orthorhombic NbB(010) contact to cubic BaSnO3(100)
functional: ML-r2SCAN+rVV10 with HSE06 band edges
remark: this method failed a lab check
n-SBH: -0.7 eV

cubic Nb3Pt(111) contact to trigonal Ba5Nb4O15(0001)
functional: ML-r2SCAN+rVV10 with HSE06 band edges
remark: this method failed a lab check
n-SBH: 0.3 eV

cubic Ti2C(100) contact to trigonal Te(10-10), lattice match 2
functional: ML-r2SCAN+rVV10 with HSE06 band edges
remark: this method failed a lab check
n-SBH: 0.3 eV

hexagonal YSi2(10-10) contact to orthorhombic PbCl2(101), lattice match 2
functional: ML-r2SCAN+rVV10 with HSE06 band edges
remark: this method failed a lab check
n-SBH: 1.1 eV

cubic Co2MnSi(211) contact to orthorhombic MoO3(100)
functional: ML-r2SCAN+rVV10 with HSE06 band edges
remark: this method failed a lab check
n-SBH: 0.2 eV

cubic CoAl(110) contact to cubic Pr2O3(110)
functional: ML-r2SCAN+rVV10 with HSE06 band edges
remark: this method failed a lab check; 4f levels left out
n-SBH: 1.8 eV

Fm-3m ZrC(100) on P41212 TeO2(101)
functional: ML-r2SCAN+rVV10 with HSE06 band edges
remark: this method failed a lab check
n-SBH: 1.8 eV

cubic Ti2C(111) contact to cubic ZnAl2O4(100), lattice match 4
functional: ML-r2SCAN+rVV10 with HSE06 band edges
remark: this method failed a lab check
n-SBH: 1.9 eV

tetragonal Mo2N(001) contact to orthorhombic Ba5Sb4(100)
functional: ML-r2SCAN+rVV10 with HSE06 band edges
remark: this method failed a lab check
n-SBH: 0.3 eV

tetragonal CoPt(100) contact to tetragonal PbTiO3(100)
functional: ML-r2SCAN+rVV10 with HSE06 band edges
remark: this method failed a lab check
n-SBH: 0.6 eV

cubic RuAl(110) contact to monoclinic HfZrO4(001) [ferroelectric hafnia (100)]
functional: ML-r2SCAN+rVV10 with HSE06 band edges
remark: this method failed a lab check
n-SBH: 1.8 eV

rhombohedral PtCoO2(0001) contact to hexagonal Si3N4(10-10)
functional: ML-r2SCAN+rVV10 with HSE06 band edges
remark: this method failed a lab check
n-SBH: 4.0 eV

cubic ZrIr3(111) contact to orthorhombic CdUO4(010)
functional: ML-r2SCAN+rVV10 with HSE06 band edges
remark: this method failed a lab check
n-SBH: 0.7 eV

hexagonal Be(10-11) contact to cubic CaF2(110)
functional: ML-r2SCAN+rVV10 with HSE06 band edges
remark: this method failed a lab check
n-SBH: 3.3 eV

Fm-3m Pt(100) on R-3m RbTbSe2(10-14)
functional: ML-r2SCAN+rVV10 with HSE06 band edges
remark: this method failed a lab check; 4f levels left out
n-SBH: 1.1 eV

cubic YP(100) contact to tetragonal BiOCl(001)
functional: ML-r2SCAN+rVV10 with HSE06 band edges
remark: this method failed a lab check
n-SBH: -0.3 eV

tetragonal Hf3Si2(100) contact to tetragonal In2S3(001)
functional: ML-r2SCAN+rVV10 with HSE06 band edges
remark: this method failed a lab check
n-SBH: 0.1 eV

P63/mmc C(0001) on Fm-3m SrTe(100), fit 2
functional: ML-r2SCAN+rVV10 with HSE06 band edges
remark: this method failed a lab check
n-SBH: 2.0 eV

trigonal Ta2C(0001) contact to cubic MgO(100)
functional: ML-r2SCAN+rVV10 with HSE06 band edges
remark: this method failed a lab check
n-SBH: 2.7 eV

Im-3m Li(110) on R-3m CdCN2(01-12)
functional: ML-r2SCAN+rVV10 with HSE06 band edges
remark: this method failed a lab check
n-SBH: 1.3 eV

hexagonal Ru(0001) contact to tetragonal Bi2O2Se(101), lattice match 2
functional: ML-r2SCAN+rVV10 with HSE06 band edges
remark: this method failed a lab check
n-SBH: -0.5 eV

hexagonal Pt2Si3(0001) contact to tetragonal Pb2ZrTiO6(110) [perovskite (100)]
functional: ML-r2SCAN+rVV10 with HSE06 band edges
remark: this method failed a lab check
n-SBH: 0.5 eV

orthorhombic NiGe(001) contact to cubic MgO(100)
functional: ML-r2SCAN+rVV10 with HSE06 band edges
remark: this method failed a lab check
n-SBH: 3.3 eV

I41md TaAs(103) on P4bm Ba2TiSi2O8(110)
functional: ML-r2SCAN+rVV10 with HSE06 band edges
remark: this method failed a lab check
n-SBH: 1.8 eV